Estimated by a model fitted to DFT

ML-predicted HSE06 run on wurtzite ZnO, C substituting for O immediately neighbouring the Sn_Zn substitutional defect (remark: shallow levels aren't counted) finished: thermodynamic charge transition level (+1/0) from the valence band = 2.33 eV
estimated HSE06 run on zinc-blende GaAs, substitutional Si on the Ga site paired with Ba occupying one Ga site at nearest-neighbour distance (remark: shallow levels aren't counted) finished: position of the +2/+1 level above the VBM = 0.01 eV
ML-estimated HSE06 run on alpha-SnO (P4/nmm), Ga atom occupying a Sn site paired with a Cr_i interstitial (remark: shallow levels aren't counted) finished: +2/+1 ionization level above the VBM = 0.29 eV
ML-estimated HSE06 run on corundum (Al2O3), Fe_Al-Fe_Al complex (remark: shallow levels aren't counted) finished: ε(0/-1) above the valence band maximum = 4.16 eV
surrogate HSE06 run on hafnon, HfSiO4, P-on-Si substitution as a nearest neighbour of a single Mn interstitial (remark: shallow levels aren't counted) finished: transition level above valence band (0/-1) = 5.54 eV
estimated HSE06 run on rutile SnO2 (P42/mnm), C_Sn-C_i pair (remark: shallow levels aren't counted) finished: transition level above valence band (+1/0) = 2.79 eV
surrogate HSE06 run on bixbyite In2O3, Ca occupying one In site immediately neighbouring Fe at a site normally held by In (remark: shallow levels aren't counted) finished: transition level above valence band (+2/+1) = 0.09 eV
ML-estimated HSE06 run on h-BN, single F interstitial adjacent to a vacancy on the N sublattice (remark: shallow levels aren't counted) finished: transition level above valence band (+1/0) = 0.51 eV
ML-HSE06 run on wurtzite BeO (P63mc), Ca on Be's site next to interstitial Cr (remark: shallow levels aren't counted) finished: ε(+1/0) − E_V = 5.76 eV
ML-predicted HSE06 run on alpha-quartz SiO2 (P3221), nearest-neighbor pair of a C_Si substitution and beryllium at a silicon site (remark: shallow levels aren't counted) finished: thermodynamic charge transition level (+1/0) from the valence band = 0.98 eV
surrogate HSE06 run on diamond cubic Si (Fd-3m), interstitial Cl next to interstitial F (remark: shallow levels aren't counted) finished: (+2/0) level measured from the valence band maximum = 0.22 eV
ML-HSE06 run on 3C-SiC, Br on C's site next to S on C's site (remark: shallow levels aren't counted) finished: thermodynamic charge transition level (+2/+1) from the valence band = 1.98 eV
estimated HSE06 run on β-Ga2O3, complex of Sc on the Ga sublattice and substitutional Li on the Ga site at nearest-neighbour separation (remark: shallow levels aren't counted) finished: 0/-1 level relative to the VBM = 1.37 eV
estimated HSE06 run on rutile TiO2, Mn at an interstitial site and a single Ti vacancy on neighbouring sites (remark: shallow levels aren't counted) finished: ε(+3/0) referenced to the valence band edge = 0.8 eV
ML-HSE06 run on monoclinic ZrO2 (P21/c), Ga occupying one Zr site directly beside substitutional Ba on the Zr site (remark: shallow levels aren't counted) finished: transition level above valence band (0/-1) = 0.84 eV
ML-HSE06 run on Ge-I, one Pt atom in place of a host Ge atom in the first coordination shell of Sn substituting for Ge (remark: shallow levels aren't counted) finished: energy of the 0/-1 transition above the valence band top = 0.51 eV